FeSi4P4 (space group No. 1), temperature: 300 | ML-DFT-r2SCAN | directionally averaged lattice thermal conductivity κl at room temperature for a monoisotopic composition (Peierls–Boltzmann equation, r2SCAN): 45 W/m-K
Al4Zn18InGa3O30 (space group No. 6), 300 K | ML-DFT-r2SCAN | phonon thermal conductivity of the isotopically pure crystal: 16 W/m-K
Ga6W8Mo3Te5Se6S17 (space group P3), temperature: 300 | ML-r²SCAN+rVV10 | directionally averaged lattice thermal conductivity κl at room temperature for a monoisotopic composition (Peierls–Boltzmann equation, r2SCAN): 37 W/m-K
TlPbCuSiO4 (space group No. 7), 300 K | ML-r²SCAN+U+rVV10 | phonon thermal conductivity of the isotopically pure crystal: 0.7 W/m-K
Mg2ZnTe3O12 (space group No. 162), 300 K | ML-DFT-r2SCAN | phonon thermal conductivity of the isotopically pure crystal: 6 W/m-K
InSeS (space group No. 14), 300 K | ML-r²SCAN+rVV10 | phonon thermal conductivity of the isotopically pure crystal: 2.2 W/m-K
CsVSF3 (space group No. 55), 300 K | ML-r²SCAN+U | phonon thermal conductivity of the isotopically pure crystal: 1.1 W/m-K
La4O4SeTe2 (space group No. 38) | ML-DFT-r2SCAN | directionally averaged lattice thermal conductivity κl at room temperature for a monoisotopic composition (Peierls–Boltzmann equation, r2SCAN): 4 W/m-K
NiCrTiO6 (space group No. 102), 300 K | ML-DFT-r2SCAN | phonon thermal conductivity of the isotopically pure crystal: 4 W/m-K
NbBr2H2 (space group Immm) | ML-r²SCAN+rVV10 | directionally averaged lattice thermal conductivity κl at room temperature for a monoisotopic composition (Peierls–Boltzmann equation, r2SCAN): 7 W/m-K
Cr5(PO4)4 (space group No. 1), 300 K | ML-r²SCAN+U | phonon thermal conductivity of the isotopically pure crystal: 3 W/m-K
Zn4Hg2TeSe4S (space group No. 81), 300 K | ML-r²SCAN+rVV10 | phonon thermal conductivity of the isotopically pure crystal: 1.3 W/m-K
Cd2HgZn2S5 (space group No. 119) | ML-DFT-r2SCAN | directionally averaged lattice thermal conductivity κl at room temperature for a monoisotopic composition (Peierls–Boltzmann equation, r2SCAN): 2.3 W/m-K
FrVN2 (space group C2/c) | ML-DFT-r2SCAN | directionally averaged lattice thermal conductivity κl at room temperature for a monoisotopic composition (Peierls–Boltzmann equation, r2SCAN): 4 W/m-K
V2In2Cu3AgS8 (space group No. 40) | ML-DFT-r2SCAN | directionally averaged lattice thermal conductivity κl at room temperature for a monoisotopic composition (Peierls–Boltzmann equation, r2SCAN): 0.5 W/m-K
BeGeN2 (space group P-4m2), at 300 K | ML-DFT-r2SCAN | phonon thermal conductivity of the isotopically pure crystal: 148 W/m-K
Fe5Al3O12 (space group No. 1), temperature: 300 | ML-DFT-r2SCAN | directionally averaged lattice thermal conductivity κl at room temperature for a monoisotopic composition (Peierls–Boltzmann equation, r2SCAN): 11 W/m-K
RbSmS2 (space group No. 33) | ML-DFT-r2SCAN | directionally averaged lattice thermal conductivity κl at room temperature for a monoisotopic composition (Peierls–Boltzmann equation, r2SCAN): 1.4 W/m-K
CuAuAl2Te4 (space group I-4), at 300 K | ML-r²SCAN+rVV10 | phonon thermal conductivity of the isotopically pure crystal: 1.2 W/m-K
ScPSe2S2 (space group No. 156), 300 K | ML-r²SCAN+rVV10 | phonon thermal conductivity of the isotopically pure crystal: 5 W/m-K
YScTeO6 (space group No. 163), 300 K | ML-DFT-r2SCAN | phonon thermal conductivity of the isotopically pure crystal: 9 W/m-K
Ba2HgUO6 (space group No. 87), 300 K | ML-DFT-r2SCAN | phonon thermal conductivity of the isotopically pure crystal: 1.4 W/m-K
HoMoO4Cl (space group No. 2), 300 K | ML-DFT-r2SCAN | phonon thermal conductivity of the isotopically pure crystal: 2.0 W/m-K
InGa2Se4S2 (space group No. 1), temperature: 300 | ML-r²SCAN+rVV10 | directionally averaged lattice thermal conductivity κl at room temperature for a monoisotopic composition (Peierls–Boltzmann equation, r2SCAN): 2.4 W/m-K